Machine-learning estimates, not calculations

ML-predicted r2SCAN+rVV10 gives Li(110) on an olivine-type BeAl2O4(101) substrate (remark: this method failed a lab check: a work of adhesion's change between two substrates) an interfacial work of separation of 1.67 J m-2.

ML-predicted r2SCAN+rVV10 gives the trigonal Ag2F(10-10)/hexagonal Co(0001) interface an interfacial work of separation of 1.88 J m-2.